Properties predicted by machine learning for real and hypothetical materials (not calculations).

β-AlGaO3/β-Al0.75Ga1.25O3 on β-Al1.25In0.5Ga0.25O3(010) by an ML model of a dielectric-dependent hybrid + SOC (remark: this method failed a lab check) => CBM of β-Al0.75Ga1.25O3 relative to β-AlGaO3 -0.31 eV
Ba4HfTa2O11 in R3 by ML-r2SCAN meta-GGA => direction-averaged coefficient of linear thermal expansion (CLTE) at 300 K 9.3 ppm/K